Estimated by a model fitted to DFT

estimated DFT-HSE06 predicts that the $\mathrm{Cl_{O}}$-$\mathrm{Mo_{In}}$ associate in bixbyite In$_2$O$_3$ has a complex binding energy for $\mathrm{Cl_{O}}^{•}$ + $\mathrm{Mo_{In}}^{•}$ → ($\mathrm{Cl_{O}}$–$\mathrm{Mo_{In}}$)$^{••}$ (> 0 is attractive) of -0.46 eV.

ML-estimated DFT-HSE06 gives the $\mathrm{F_{i}}$-$\mathrm{Na_{i}}$ associate in α-quartz SiO$_2$ (P3$_2$21, no. 154) a complex binding energy for $\mathrm{F_{i}}^{×}$ + $\mathrm{Na_{i}}^{•}$ → ($\mathrm{F_{i}}$–$\mathrm{Na_{i}}$)$^{•}$ (> 0 is attractive) of 0.25 eV.

ML-DFT-HSE06 predicts that the $\mathrm{F_{O}}$-$\mathrm{Ti_{Zr}}$ associate in HfZrO$_4$ (Pc, no. 7) (an ordered alloy) has a complex binding energy for Fermi level at the host's own trapped hole's level (> 0 is attractive) of 0.05 eV.

ML-predicted DFT-HSE06 gives La on Hf's site next to Re on Hf's site in monoclinic HfO2 (P21/c) a complex binding energy for $\mathrm{La_{Hf}}$′ + $\mathrm{Re_{Hf}}^{•••}$ → ($\mathrm{La_{Hf}}$–$\mathrm{Re_{Hf}}$)$^{••}$ (> 0 is attractive) of 0.89 eV.

surrogate DFT-HSE06 gives the $\mathrm{Cl_{O}}$-$\mathrm{La_{Ga}}$ associate in beta-Ga$_2$O$_3$ a complex binding energy for neutral pair from neutral constituents (> 0 is attractive) of 0 eV.

ML-estimated DFT-HSE06 predicts that the $\mathrm{Be_{Mg}}$-$\mathrm{Ga_{Mg}}$ associate in rock-salt MgO has a complex binding energy for $\mathrm{Be_{Mg}}^{×}$ + $\mathrm{Ga_{Mg}}^{•}$ → ($\mathrm{Be_{Mg}}$–$\mathrm{Ga_{Mg}}$)$^{•}$ (> 0 is attractive) of 0.21 eV.

ML-DFT-HSE06 predicts that the $\mathrm{In_{Al}}$-$\mathrm{Sc_{Al}}$ associate in corundum (Al$_2$O$_3$) has a complex binding energy for E$_F$ = E$_v$ + E$_g$/2 (> 0 is attractive) of 0.06 eV.

ML-DFT-HSE06 gives the $\mathrm{Ni_{In}}$-$\mathrm{Sb_{In}}$ associate in cubic InP (F$\bar{4}$3m, no. 216) a complex binding energy for p-type limit, E$_F$ = E$_v$ (> 0 is attractive) of 0.19 eV.